Formula & Symmetry & Theory & Birefringence \\
\hline
FrCr(BF4)F2 & P1, No. 1 & ML-DFT-HSE06 & 0.025 \\
InMn2Br5 & I4/mcm, No. 140 & ML-DFT-HSE06 & 0.051 \\
La3Nd3Al2CuNiSe14 & P3m1, No. 156 & ML-DFT-HSE06 & 0.055 \\
Fr3Nb2Br9 & Cmc21, No. 36 & ML-DFT-HSE06 & 0.107 \\